Approximate values from a learned model for possibly hypothetical materials (not calculations):

ZrNiPbO₅ [#146] / ML-r2SCAN+U / shear modulus 64 GPa
MgCr₃VS₈ [#160] / ML-DFT (r2SCAN) / hole mass 2.80 m_e